# ML estimates for known or invented materials (not first-principles results)

We ran ML-r2SCAN+rVV10 on the (31-1) face of AgPt<sub>5</sub> (C2/m, No. 12) and found that its work function is 5.5 eV.